Surrogate-model predictions

According to ML-r2SCAN+rVV10, a TiAl3(001)/NbC(100) junction has a work of separation per unit area of 2.75 J m-2.
At the ML-r2SCAN+rVV10 level, a VH2(111)/BaAu2O4(110) junction (remark: this method failed a lab check: work of separation) shows a work of separation per unit area of 2.02 J m-2.
At the ML-r2SCAN+rVV10 level, I4/m Ba2CaWO6(110) on I4/mmm Ba2SnO4(001) shows a work of separation per unit area of 2.12 J m-2.
At the ML-r2SCAN+rVV10 level, Fm-3m Al(111) on Pm-3m YbPd(110) shows a work of separation per unit area of 2.28 J m-2.
According to ML-r2SCAN+rVV10, C2/m Nb6C5(021) on P4/nmm BiOCl(001) (remark: this method failed a lab check: work of separation) has a work of separation per unit area of 0.91 J m-2.
At the ML-r2SCAN+rVV10 level, the Ir(001)/NbB(010) (CrB type) interface (remark: this method has passed no lab check, and failed one on pairs that react) shows an interface separation energy of 5.87 J m-2.
At the ML-r2SCAN+rVV10 level, a CoSi2(111)/Hf2Te(001) junction shows a work of separation per unit area of 1.57 J m-2.
At the ML-r2SCAN+rVV10 level, a Ba3In2O6(001)/AlSb(100) junction shows a work of separation per unit area of 1.6 J m-2.
At the ML-r2SCAN+rVV10 level, a PdCoO2(01-12)/SrMg2As2(10-11) junction (remark: this method failed a lab check: work of separation) shows a work of separation per unit area of 1.08 J m-2.
According to ML-r2SCAN+rVV10, a Cu2CdGeSe4(001)/rhombohedral CuAlO2(01-12) junction has a work of separation per unit area of 0.59 J m-2.
According to ML-r2SCAN+rVV10, a Ti3AlN(110)/NaI(100) junction (remark: this method failed a lab check: work of separation) has a work of separation per unit area of 0.66 J m-2.
According to ML-r2SCAN+rVV10, a Sr2TiO4(110)/TiS3(001) junction has a work of separation per unit area of 0.32 J m-2.
At the ML-r2SCAN+rVV10 level, a SrBi2Ta2O9(100)/InGaP2(001) [zincblende (100)] junction shows a work of separation per unit area of 1.44 J m-2.
According to ML-r2SCAN+rVV10, an Al(100)/Nb3B4(001) junction has a work of separation per unit area of 3.93 J m-2.
According to ML-r2SCAN+rVV10, an AlGaN2(010) [wurtzite (10-10)]/SiC(111)B (F-43m) junction has a work of separation per unit area of 3.03 J m-2.
According to ML-r2SCAN+rVV10, an AlB2(10-11)/KrF2(101) junction (remark: this method failed a lab check: work of separation) has a work of separation per unit area of 4.61 J m-2.
According to ML-r2SCAN+rVV10, P4/mmm MnPt(110) on Cmcm NaAlF4(010) (remark: this method failed a lab check: work of separation) has a work of separation per unit area of 0.4 J m-2.
According to ML-r2SCAN+rVV10, I4/mcm Zr2Si(101) on P-3m1 SiTe2(0001) has a work of separation per unit area of 2.46 J m-2.
At the ML-r2SCAN+rVV10 level, Fm-3m Rb2SnCl6(111) on P63/mmc Sc2O2S(0001) shows a work of separation per unit area of 0.33 J m-2.
At the ML-r2SCAN+rVV10 level, a FePt(001)/cubic TaN(100) junction shows a work of separation per unit area of 3.39 J m-2.
At the ML-r2SCAN+rVV10 level, Fm-3m Ag(110) on P6/mmm TiB2(0001) shows a work of separation per unit area of 3.29 J m-2.
At the ML-r2SCAN+rVV10 level, P-3m1 MgCl2(0001) on I41/amd TaBO4(100) shows a work of separation per unit area of 0.25 J m-2.
According to ML-r2SCAN+rVV10, R-3m NaRhO2(0001) on P-62m SrP(10-10) has a work of separation per unit area of 0.59 J m-2.
At the ML-r2SCAN+rVV10 level, Pm-3m ScRh3(110) on Im-3m Mo(110) shows a work of separation per unit area of 5.01 J m-2.